Approximate values from a learned model for known or invented materials (not first-principles results)

## Fe1 Ge9 Ni4 Y1 Zn1 (#10), (111) surface plane
ML-r2SCAN meta-GGA results
tensile surface stress averaged over directions: 1.01 N/m

## Au2 La1 Zn2 (#139)
ML-r2SCAN meta-GGA results
lowest plasma frequency: 5.01 eV

## Br8 Fe2 K1 Rb1 (#166)
ML-r2SCAN+U+rVV10 results
electron density of states mass: 18.7 m_e

## CrMg5 (P2/m)
ML-r2SCAN+rVV10 results
elastic constant (C12): 29 GPa

## Co3 Mn1 O2 S2 (#215)
ML-r2SCAN+U and PBEsol+U results
size of hydrostatic d: 0.07 pC/N

## C6H8Mn3O10Sb2 (P21/c)
ML-r2SCAN+rVV10 results
distance to the next valence band of its spin: 0.004 eV

## Mg1 Rh4 Si3 Sr2 (#115)
ML-r2SCAN meta-GGA results
width of hyperbolic range: 0.000 eV

## Mo5 Nb1 Ta4 (#123)
ML-r2SCAN meta-GGA results
remark: probably metallic, and in good metals electrons carry most of the heat
minimum lattice thermal conductivity: 0.86 W/(m K)

## Mn1 N2 Ta1 (#160)
ML-r2SCAN meta-GGA results
absorption of a small sphere in water (700 to 1350 nm): 5.05 μm²/μm³

## Rb2RaTa2O7 (I4/mmm), (110) surface, from the bulk band edges
ML-HSE06 hybrid DFT results
electron affinity: 2.74 eV

## F4 Fr3 Tl1 (#38)
ML-r2SCAN meta-GGA results
predicted least direct gap with spin-orbit coupling: 3.79 eV

## TlSrScF6 (Pnma)
ML-r2SCAN with spin–orbit coupling results
conduction spin splitting: 0.0 meV

## amorphous La0.83Na0.14Hf0.03O1.375
ML-r2SCAN+rVV10 results
remark: a learned potential made the glass
mean coordination of the cations: 6.03

## O5 Sc2 Sn1 (#14)
ML-r2SCAN meta-GGA results
elastic constant (C12): 131 GPa

## Hf1 Sn1 Ta2 (#11)
ML-r2SCAN meta-GGA results
reflectance (550 nm): 50.2 %

## GeYCuS3 (Pnma)
ML-r2SCAN meta-GGA results
hole mass (along c): 2.20 m_e